{"formula": "Al2Fr2As2O7", "sg": "Imm2", "xc": "ML-hybrid DFT (HSE06)", "estimated electronic band gap [eV]": 5.04}
{"formula": "BiRbSe2", "sg": "R-3m", "case": "neutral selenium vacancy, μ_Se at the Se-rich limit", "xc": "ML-r2SCAN+rVV10", "defect formation energy [eV]": 2.55}